Compound  Symmetry  Theory  Unscreened plasma energy of free electrons [eV]
Ba₂Ag₃Sn intermetallic  Imm2  ML-r²SCAN  2.59